Machine-learning estimates, not calculations

ML-estimated HSE06 run on β-Si3N4, complex of C in place of one N atom and Sb replacing a Si atom (remark: shallow levels aren't counted) finished: depth of the +2/+1 level below the CBM = 5.35 eV
estimated HSE06 run on zinc-blende SiGe (F-43m), interstitial F atom next to one Na atom in place of a host Ge atom, an ordered alloy finished: reaction energy gain for Na_Ge(0) + F_i(-1) → Na_Ge–F_i(-1) = 1.43 eV
estimated HSE06 run on litharge-type SnO, interstitial Be with W on the Sn sublattice as its nearest neighbour finished: pair binding energy for a Fermi level at the valence band's top = -0.69 eV
ML-estimated HSE06 run on rhombohedral LaAlO3 (R-3c), Re_La-Ta_Al complex finished: reaction energy gain for Re_La(-1) + Ta_Al(+2) → Re_La–Ta_Al(+1) = 0.93 eV
ML-HSE06 run on bulk 2H-MoS2, W_Mo substitution beside a Ba_Mo substitution finished: energy lowering upon pairing, Ba_Mo(-1) + W_Mo(0) → Ba_Mo–W_Mo(-1) = 0.14 eV
ML-HSE run on Si, defect pair of vanadium at an interstitial site and a substitutional bismuth dopant finished: pairing energy ((Bi_{Si}-vanadium_{i})^{••} from Bi_{Si}^{•} + vanadium_{i}^{•}, positive if bound) = -0.15 eV
ML-predicted HSE06 run on 4H-SiC, Li_C substitutional defect in the first coordination shell of the Be-on-C substitution finished: binding energy associated with Be_C(-1) + Li_C(-1) → Be_C–Li_C(-2) = 1.2 eV
estimated r2SCAN run on MgO (Fm-3m), C migration by the interstitial mechanism, rock-salt, charge +2 finished: hopping barrier for long-range diffusion = 2.33 eV
ML-HSE06 run on HfZrO4 (Pc), nearest-neighbor pair of Ca at a Zr site and As in place of one O atom, an ordered alloy finished: binding energy associated with As_O(+5) + Ca_Zr(0) → As_O–Ca_Zr(+5) = 3.01 eV
ML-HSE06 run on β-Ga2O3 (C2/m), V_Ga defect and a vacancy left by a missing Ga atom side by side (remark: shallow levels aren't counted) finished: thermodynamic -5/-6 level above the valence band = 2.97 eV
ML-predicted HSE06 run on monoclinic HfO2 (P21/c), Na_Hf substitutional defect paired with substitutional Sn on the Hf site at nearest-neighbour distance finished: complex binding energy, Na_Hf(+1) + Sn_Hf(0) → Na_Hf–Sn_Hf(+1) = 0.17 eV
ML-predicted HSE06 run on hafnon, HfSiO4, Na on Si's site next to Y on Hf's site (remark: shallow levels aren't counted) finished: +1/0 level below the conduction band minimum = 6.59 eV